Machine-learning estimates, not calculations

We ran estimated r2SCAN+rVV10 on the MgCl₂(0001) (P-3m1)/AgScO₂(0001) (R-3m) interface and found that its work of separation is 0.4 J/m².

We ran estimated r2SCAN+rVV10 on Pm-3m YbHg(110) on Fm-3m SrS(100) (remark: this method failed a lab check: work of separation) and found that its work of separation is 0.8 J/m².

We ran estimated r2SCAN+rVV10 on P6222 NbGe2(10-10) on P4/mmm FeNi(101) and found that its work of separation is 3.2 J/m².

We ran estimated r2SCAN+rVV10 on the K₂PdCl₆(110) (Fm-3m)/Ge(110) (Fd-3m) interface and found that its work of separation is 1.2 J/m².

When R-3c Al2O3(0001) on P4/nmm LaOF(100) is calculated with estimated r2SCAN+rVV10, the work of separation is 2.2 J/m².

When the interface between Ta(110) and Al-ended Nb₂AlC(0001) is calculated with estimated r2SCAN+rVV10 (remark: this method has passed no lab check, and failed one on pairs that react), the work of separation is 4.4 J/m².

When the HfB₁₂(110) (Fm-3m)/Mg(0001) (P6₃/mmc) interface is calculated with estimated r2SCAN+rVV10, the work of separation is 2.6 J/m².

We ran estimated r2SCAN+rVV10 on the Hf(0001) (P6₃/mmc)/Ta₂C(01-11) (P-3m1) interface and found that its work of separation is 4.7 J/m².

We ran estimated r2SCAN+rVV10 on the ZrAl₃(101) (I4/mmm)/Ge(110) (Fd-3m) interface (remark: this method failed a lab check: work of separation) and found that its work of separation is 2.4 J/m².

When the SrGa₄(112) (I4/mmm)/Ba₃P₄(100) (Fdd2) interface is calculated with estimated r2SCAN+rVV10 (remark: this method failed a lab check: work of separation), the work of separation is 1 J/m².

We ran estimated r2SCAN+rVV10 on the V₃Sb(110) (Pm-3n)/K₂SnCl₆(110) (Fm-3m) interface (remark: this method failed a lab check: work of separation) and found that its work of separation is 2.1 J/m².

When the interface between Hf(0001) and Pt-ended PtCoO₂(0001) is calculated with estimated r2SCAN+rVV10 (remark: this method has passed no lab check, and failed one on pairs that react), the work of separation is 7.2 J/m².

We ran estimated r2SCAN+rVV10 on the Mo₅Ge₃(100) (I4/mcm)/Zr₉S₂(001) (I4₁/amd) interface and found that its work of separation is 3.9 J/m².

We ran estimated r2SCAN+rVV10 on Pbam Y4C5(110) on I-42d CdSnP2(110) (remark: this method failed a lab check: work of separation) and found that its work of separation is 1.7 J/m².

We ran estimated r2SCAN+rVV10 on P63/mmc Zr(10-11) on Pnma ZrGe(110) and found that its work of separation is 3 J/m².

We ran estimated r2SCAN+rVV10 on I-42m Cu2CdSnTe4(001) on R-3m LiCoO2(10-14) and found that its work of separation is 0.5 J/m².

When P6/mmm VB2(10-11) on P63/mmc Sc2O2S(0001) is calculated with estimated r2SCAN+rVV10 (remark: this method failed a lab check: work of separation), the work of separation is 0.7 J/m².

We ran estimated r2SCAN+rVV10 on P6/mmm ScB2(0001) on P21 Te2O5(100) (remark: this method failed a lab check: work of separation) and found that its work of separation is 6.2 J/m².

When the WSi₂(001) (I4/mmm)/Mo₂N(001) (I4₁/amd) interface is calculated with estimated r2SCAN+rVV10, the work of separation is 3.4 J/m².

We ran estimated r2SCAN+rVV10 on the CoSi(110) (P2₁3)/Cu₂GeS₃(010) (Cc) interface (remark: this method failed a lab check: work of separation) and found that its work of separation is 1.4 J/m².

When the Pd(111) (Fm-3m)/MgTe(10-10) (P6₃mc) interface is calculated with estimated r2SCAN+rVV10 (remark: this method failed a lab check: work of separation), the work of separation is 1.5 J/m².

We ran estimated r2SCAN+rVV10 on the SrPd₂(111) (Fd-3m)/Na(110) (Im-3m) interface and found that its work of separation is 1 J/m².

We ran estimated r2SCAN+rVV10 on the Fe(110) (Im-3m)/BiInO₃(100) (Pna2₁) interface (remark: this method failed a lab check: work of separation) and found that its work of separation is 2.4 J/m².

When the Nb₂AlC(0001) (P6₃/mmc)/Sr(10-10) (P6₃/mmc) interface is calculated with estimated r2SCAN+rVV10, the work of separation is 2 J/m².

We ran estimated r2SCAN+rVV10 on the FePd(001) (P4/mmm)/SrSe(100) (Fm-3m) interface (remark: this method failed a lab check: work of separation) and found that its work of separation is 1.2 J/m².

We ran estimated r2SCAN+rVV10 on P4/mmm TiAl(001) on Pna21 BiInO3(010) (remark: this method failed a lab check: work of separation) and found that its work of separation is 4.2 J/m².

When the NbAs₂(20-1) (C2/m)/Ca₃WO₆(10-1) (P2₁/c) interface is calculated with estimated r2SCAN+rVV10 (remark: this method failed a lab check: work of separation), the work of separation is 1.1 J/m².

We ran estimated r2SCAN+rVV10 on the Zr₂Ni(110) (I4/mcm)/Gd₂BiO₂(001) (I4/mmm) interface and found that its work of separation is 3 J/m².

When the LaOBr(001) (P4/nmm)/SrHBr(001) (P4/nmm) interface is calculated with estimated r2SCAN+rVV10, the work of separation is 0.5 J/m².

We ran estimated r2SCAN+rVV10 on the ScNi₂(111) (Fd-3m)/RuAl₂(101) (Fddd) interface (remark: this method failed a lab check: work of separation) and found that its work of separation is 4.2 J/m².

When the Pa(110) (I4/mmm)/Zr₃Te(101) (I-4) interface is calculated with estimated r2SCAN+rVV10, the work of separation is 2.9 J/m².

When Fm-3m Pt(110) on C2/m In2Ge2O7(010) is calculated with estimated r2SCAN+rVV10 (remark: this method failed a lab check: work of separation), the work of separation is 1.7 J/m².